Task: estimate the ML-HSE06+SOC result for the GaAs0.75P0.25/Cd0.4375Mg0.5625Se0.75Te0.25 heterojunction on GaSb(001) (remark: this method failed a lab check).
Answer: Ec(Cd0.4375Mg0.5625Se0.75Te0.25) - Ec(GaAs0.75P0.25) 0.6 eV